Estimated by a model fitted to DFT

Within ML-estimated r²SCAN+rVV10, SrPd$_2$(100) (Fd$\bar{3}$m) with a ZrRh$_3$(100) (Pm$\bar{3}$m) overlayer is found to have a separation work of 3.24 J/m2.
Within ML-estimated r²SCAN+rVV10, BaZrO$_3$(110) (Pm$\bar{3}$m) with a MgRh$_2$O$_4$(110) (Fd$\bar{3}$m) overlayer is found to have a separation work of 2.98 J/m2.
Within ML-estimated r²SCAN+rVV10, NiMnSb(111) (F$\bar{4}$3m) with a TaSb$_2$(001) (C2/m) overlayer is found to have a separation work of 2.83 J/m2.
Ca$_3$SiO(110) (Pnma) with a PtTe(0001) (R$\bar{3}$m) overlayer was studied in ML-estimated r²SCAN+rVV10 (remark: this method failed a lab check: work of separation), where its separation work equals 1.36 J/m2.
Ti$_5$Si$_3$(10$\bar{1}$0) (P6$_3$/mcm) with a Ta$_6$S(10$\bar{1}$) (C2/c) overlayer was studied in ML-estimated r²SCAN+rVV10, where its separation work equals 4.28 J/m2.
CaGeN$_2$(001) (I$\bar{4}$2d) with a LaCd(100) (Pm$\bar{3}$m) overlayer was studied in ML-estimated r²SCAN+rVV10 (remark: this method failed a lab check: work of separation), where its separation work equals 3.06 J/m2.
Within ML-estimated r²SCAN+rVV10, NdGa$_2$(10$\bar{1}$2) (P6/mmm) with an Ag(100) (Fm$\bar{3}$m) overlayer is found to have a separation work of 1.87 J/m2.
CrO$_2$(100) (P4$_2$/mnm) with a Ti$_8$C$_5$(01$\bar{1}$2) (R$\bar{3}$m) overlayer was studied in ML-estimated r²SCAN+rVV10, where its separation work equals 4.05 J/m2.
Within ML-estimated r²SCAN+rVV10, Mo$_3$B$_2$(110) (P4/mbm) with a PtSb(10$\bar{1}$1) (P6$_3$/mmc) overlayer is found to have a separation work of 3.63 J/m2.
Within ML-estimated r²SCAN+rVV10, La(001)/TiSi$_2$(111) (C54 structure) (remark: this method has passed no lab check, and failed one on pairs that react) is found to have an ideal work of separation (W$_{sep}$) of 2.65 J/m2.
CaAg(010) (Cmcm) with a Nb(110) (Im$\bar{3}$m) overlayer was studied in ML-estimated r²SCAN+rVV10, where its separation work equals 1.84 J/m2.
Cu$_2$MgSiS$_4$(010) (Pmn2$_1$) with a PtSe$_2$(0001) (P$\bar{3}$m1) overlayer was studied in ML-estimated r²SCAN+rVV10 (remark: this method failed a lab check: work of separation), where its separation work equals 0.41 J/m2.
TaRuSb(100) (F$\bar{4}$3m) with a NiMnSb(100) (F$\bar{4}$3m) overlayer was studied in ML-estimated r²SCAN+rVV10 (remark: this method failed a lab check: work of separation), where its separation work equals 2.95 J/m2.
Within ML-estimated r²SCAN+rVV10, ZnIn$_2$Te$_4$(001) (I$\bar{4}$) with a ScAl$_3$(100) (Pm$\bar{3}$m) overlayer (remark: this method failed a lab check: work of separation) is found to have a separation work of 1.2 J/m2.
LaYO$_3$(001) (Pnma) with an OsP$_2$(101) (Pnnm) overlayer was studied in ML-estimated r²SCAN+rVV10, where its separation work equals 1.73 J/m2.
Within ML-estimated r²SCAN+rVV10, BaNb$_7$O$_9$(001) (P4/mmm) with a ZrTe(10$\bar{1}$0) (P$\bar{6}$m2) overlayer is found to have a separation work of 0.84 J/m2.
FePt(001) (P4/mmm) with a TbMg(111) (Pm$\bar{3}$m) overlayer was studied in ML-estimated r²SCAN+rVV10, where its separation work equals 3.63 J/m2.
Cs$_2$SnCl$_6$(110) (Fm$\bar{3}$m) with an Au(110) (Fm$\bar{3}$m) overlayer was studied in ML-estimated r²SCAN+rVV10 (remark: this method failed a lab check: work of separation), where its separation work equals 0.33 J/m2.
InSe(0001) (R3m) with a ZrO$_2$(100) (P4$_2$/nmc) overlayer was studied in ML-estimated r²SCAN+rVV10, where its separation work equals 0.48 J/m2.
P-3m1 Ho2O2Se(0001) on P-3m1 BaMg2As2(0001) was studied in ML-estimated r²SCAN+rVV10, where its separation work equals 0.88 J/m2.
SiO$_2$(001) (P4$_1$2$_1$2) with a K$_2$PdCl$_6$(111) (Fm$\bar{3}$m) overlayer was studied in ML-estimated r²SCAN+rVV10, where its separation work equals 0.93 J/m2.
Within ML-estimated r²SCAN+rVV10, InF$_3$(01$\bar{1}$2) (R$\bar{3}$c) with a Zr$_5$Si$_3$(10$\bar{1}$0) (P6$_3$/mcm) overlayer (remark: this method failed a lab check: work of separation) is found to have a separation work of 3.6 J/m2.
Within ML-estimated r²SCAN+rVV10, MoSi$_2$(110) (I4/mmm) with a FePt(101) (P4/mmm) overlayer is found to have a separation work of 3.92 J/m2.
I4/mcm CoSn2(110) on I4/m Nb5Se4(110) was studied in ML-estimated r²SCAN+rVV10, where its separation work equals 1.05 J/m2.